ML-r²SCAN+rVV10 gives orthorhombic Li2PdBr4 in Cmce, orthorhombic an atomization energy per atom with SOC of 2.96 eV/atom.